Estimates, from a fitted model

For each compound: ML-estimated characteristic Debye temperature [kelvins]; ML-estimated formation energy [eV/atom]; ML-estimated total thermal conductivity [W/(m K)]; ML-estimated melting temperature [K]; ML-estimated modulus of compression [GPa]
Fe2.85Mn0.15Ge, 388, -0.11, 9.9, 1400, 140
Nb4SiRh, 402, -0.47, 13.0, 2200, 219
SrW2, 219, 0.32, 20.1, 2000, 112
Mo3.68Re1.32Si3, 410, -0.38, 12.5, 2200, 255
MnFeNi1.96Co0.04Ge2, 363, -0.28, 8.3, 1200, 137
Mg4Ge7As6 [Im-3m], 303, -0.25, 5.1, 1000, 62
Fe0.79Ni0.21As, 394, -0.25, 2.80, 1200, 128
Sr2CuTe0.17W0.83O6, 367, -2.47, 2.37, 1900, 138
TaNbV, 274, -0.06, 16.4, 2300, 193
Ba2VP3H4O13, 392, -2.43, 1.82, 1100, 55
LaBi2Ni, 190, -0.65, 9.9, 1400, 71
NiAl5 [I4/mcm], 489, -0.29, 43.8, 1000, 104
ZrNb2, 201, -0.05, 16.2, 2000, 139
BaSb3Ni, 223, -0.61, 13.8, 1200, 61
LaIrHf3 [I4mm], 191, -0.50, 8.5, 1800, 91
CaZrGe2, 348, -0.78, 15.1, 1700, 80